Estimates for ideal, clean interfaces

P63/mmc Ta3AlC2(0001) on Fd-3m YIr2(111) by estimated r2SCAN+rVV10 -> work of separation per unit area 4.6 J m⁻²
Au(001) coating on GaN(11−20) by estimated r2SCAN+rVV10 (remark: this method failed its lab check) -> interface separation energy 1.5 J m⁻²
NdB6(111) [Pm-3m]/Ca2Si(100) [Pnma] junction by estimated r2SCAN+rVV10 (remark: this method failed a lab check: work of separation) -> work of separation per unit area 1 J m⁻²
Co(100) [Fm-3m]/MnAs(10-10) [P63/mmc] junction by estimated r2SCAN+rVV10 -> work of separation per unit area 2.7 J m⁻²
TaN(10-11) [P-62m]/Ta(110) [Im-3m] junction by estimated r2SCAN+rVV10 -> work of separation per unit area 4.4 J m⁻²
BN(110) [F-43m]/Ba2BiSbO6(11-20) [R-3] junction by estimated r2SCAN+rVV10 -> work of separation per unit area 1.6 J m⁻²
Cmcm Zr3AlN(001) on Fd-3m Si(111) by estimated r2SCAN+rVV10 (remark: this method failed a lab check: work of separation) -> work of separation per unit area 3 J m⁻²
Mo(100) [Im-3m]/BaHBr(001) [P4/nmm] junction by estimated r2SCAN+rVV10 (remark: this method failed a lab check: work of separation) -> work of separation per unit area 0.8 J m⁻²